Surrogate-model predictions

Formula	Method	Remark	Work of separation [J m-2]
ZnP$_2$ (001) deposited on AgTaF$_6$ (001)	ML-estimated r2SCAN+rVV10	-	0.83
Li (110) deposited on BaZnF$_4$ (010)	ML-estimated r2SCAN+rVV10	this method failed a lab check: work of separation	0.76
Fm-3m Au(110) on I-43d Sc4C3(110)	ML-estimated r2SCAN+rVV10	this method failed a lab check: work of separation	3.05
Au (001) on a KBr (001) substrate	ML-estimated r2SCAN+rVV10	this method failed a lab check: a work of adhesion's change between two substrates	0.48
Pm-3m TiRe(110) on Fd-3m TiW(100) [bcc (100)]	ML-estimated r2SCAN+rVV10	-	4.82
Mo$_3$Al$_2$C (100) deposited on Sr$_2$NI (0001)	ML-estimated r2SCAN+rVV10	this method failed a lab check: work of separation	0.56
Ir (001) on a 4H-type SiC (10$\bar{1}$0) substrate	ML-estimated r2SCAN+rVV10	this method failed its lab check	4
Fd-3m YRh2(111) on Cmcm CaAg(010)	ML-estimated r2SCAN+rVV10	-	2.25
KMgF$_3$ (100) deposited on LaCuOSe (101)	ML-estimated r2SCAN+rVV10	-	0.86
Mg (0001) on a C49-type TiSi$_2$ (001) substrate	ML-estimated r2SCAN+rVV10	this method has passed no lab check, and failed one on pairs that react	1.79
Mg (0001) deposited on Co$_2$FeAl (100)	ML-estimated r2SCAN+rVV10	-	3.06
Sr (10$\bar{1}$0) deposited on Pt$_6$Si$_5$ (001)	ML-estimated r2SCAN+rVV10	-	2.48
P4/nmm LaOF(001) on I-42d MgGeP2(001)	ML-estimated r2SCAN+rVV10	-	1.59
Cmce BaB2Se6(001) on Fm-3m Li2Te(110)	ML-estimated r2SCAN+rVV10	-	0.29
KTaO$_3$ (110) deposited on XeF$_4$ (10$\bar{2}$)	ML-estimated r2SCAN+rVV10	-	1.86
Pt (100) deposited on LaN (100)	ML-estimated r2SCAN+rVV10	this method failed a lab check: work of separation	2.66
V(110) on Mo-ended Mo3Si(001) (A15 structure)	ML-estimated r2SCAN+rVV10	this method has passed no lab check, and failed one on pairs that react	5.16
Cu (001) on an O-terminated PdCoO$_2$ (0001) substrate	ML-estimated r2SCAN+rVV10	this method has passed no lab check, and failed one on pairs that react	3.43
Ru (0001) deposited on KBiS$_2$ (11$\bar{2}$0)	ML-estimated r2SCAN+rVV10	this method failed a lab check: work of separation	1.91
PtIn$_2$ (111) deposited on Lu (0001)	ML-estimated r2SCAN+rVV10	-	2.59
Zr$_2$Ni (101) deposited on ZrGe$_2$ (021)	ML-estimated r2SCAN+rVV10	-	3.38
Au(111) on La-ended La2SiO5(010) (X1 oxyorthosilicate structure)	ML-estimated r2SCAN+rVV10	this method failed a lab check: a work of adhesion's change between two substrates	0.88
tetragonal YSi$_2$ (001) deposited on SrZn$_2$P$_2$ (10$\bar{1}$1)	ML-estimated r2SCAN+rVV10	this method failed a lab check: work of separation	0.88
La(001) on Ni2B(101) (CuAl2 structure)	ML-estimated r2SCAN+rVV10	this method has passed no lab check, and failed one on pairs that react	3.46